These calculated values have been blurred a little, so none is exact

HfZrO4 (Pc, monoclinic), yttrium–yttrium complex (Y_Zr–Y_Zr), an ordered alloy by approximate HSE06 hybrid DFT (remark: the host may rearrange around Y_Zr–Y_Zr(+1); the host may rearrange around Y_Zr(+1)) => E_b (isolated defects minus complex) for (Y_Zr–Y_Zr)^1+ from Y_Zr^0 + Y_Zr^1+ 0.85 eV
bulk 2H-MoS2, Co_i migration, q = +1, unpaired electrons: 2 by approximate r2SCAN meta-GGA => energy barrier for migration within the (0 0 1) plane 0.26 eV
HfO2 (Pca21), Al on Hf's site next to F on O's site by approximate HSE06 hybrid DFT => E_b (isolated defects minus complex) for (Al_Hf–F_O)^1+ from Al_Hf^0 + F_O^1+ 0.7 eV
alpha-Al2O3 (R-3c, rhombohedral), germanium–vacancy complex (Ge_Al–V_O) by approximate HSE06 hybrid DFT (remark: Ge_Al–v_O can rearrange into a lower defect) => E_b (isolated defects minus complex) for (Ge_Al–V_O)^1+ from Ge_Al^1+ + V_O^0 1.79 eV
tungstenite (WS2) (P63/mmc, hexagonal), molybdenum–hydrogen complex (Mo_W–H_i) by approximate HSE06 hybrid DFT => E_b (isolated defects minus complex) for (Mo_W–H_i)^1- from Mo_W^0 + H_i^1- 0.03 eV
beta-Ga2O3 (C2/m), Ti on Ga's site next to Zn on Ga's site by approximate HSE06 hybrid DFT => (2+/1+) CTL above the VBM 0.15 eV
wurtzite BeO (P63mc, hexagonal), vacancy–hydrogen complex (V_O–H_i) by approximate HSE06 hybrid DFT => (1-/3-) CTL below the CBM 1.09 eV
wurtzite GaN, tin–vacancy complex (Sn_Ga–V_N) by approximate HSE06 hybrid DFT => E_b (isolated defects minus complex) for (Sn_Ga–V_N)^1+ from Sn_Ga^1+ + V_N^0 0.7 eV